Estimated by a model fitted to DFT

Task: estimate the ML-estimated r2SCAN+rVV10 result for Ni2B (211) covered by MgAu (100).
Answer: interfacial work of separation 3.15 J m⁻²